Estimates, from a fitted model

Columns: ML-estimated energy gap [eV]; ML-estimated bulk modulus [GPa]; ML-estimated Young's modulus [GPa]; ML-estimated highest Raman-active frequency [cm⁻¹]; ML-estimated Debye temperature [K]
Rb0.1Cs0.9PbI3 | 1.85 12 16.5 117 102
Ga0.86In0.14N [P6_3mc, hexagonal] | 2.81 180 247 728 571
GaLiSb2S6 | 2.15 26 39.1 430 232
Al0.64In0.13Ga0.138Co0.092N | 3.44 190 253 818 682
CdMg5P3HCO16 | 6.17 100 123 1898 555
Ba0.9Ca0.1GeO3 | 4.79 70 88 874 351
K2AgSbS3.98Se0.02 | 2.18 20 23.1 376 186
LaSbSSiO | 1.32 48 62 840 247
SrSiSb2 | 0.75 41 45.4 365 202
Cu7VSe5I0.8Br0.2 | 1.08 51 52 327 209
K0.9Na0.1HgSb | 0.25 23 30.5 172 141
K0.01Tl2.99AsS3 | 1.78 21 16.5 357 121
Hg4Cr12Br9N18 | 1.50 65 84 924 275
Rb2Sn0.9Ge0.1Cl6 [Fm-3m, cubic] | 4.25 12 15.9 329 155
Cs(NH3)2NH2 [C2221] | 4.13 14 24.0 3785 271
SeS2Cl2O2 | 2.82 11 15.9 962 172
Dy0.04Sm0.96OBr | 4.81 50 69 477 242
Ba0.36Sr1.64ZnWO6 | 3.63 140 147 847 365
K1.4Cs0.6CdSe2O6 [R-3m, rhombohedral] | 4.71 38 49.4 791 266
Ag3In13S21 | 1.79 68 58 354 234
K1.98Cs0.02La2Sb2S9 | 2.22 27 36.4 376 219
Cr0.04W0.96O2 | 1.03 250 268 753 457
SbTe0.85Se0.15I | 1.26 22 27.6 191 137
Fe2GeTe3 | 0.34 38 70 250 224
EuGa2Se3.6S0.4 | 2.25 40 54 321 216
Ag6NbAsS5Cl6 | 1.92 32 25.5 453 163
KZn4In5Se12 | 1.94 32 42.9 258 195
TbNd3S3O3 | 2.73 100 123 475 328
HgS4Sc2 | 1.68 80 70 370 255
GaBi0.23Sb0.77 | 0.30 57 73 228 243
Rb2BaNb2S11 | 2.08 20 30.3 506 207
LuNaTe2 | 2.30 33 49.6 158 187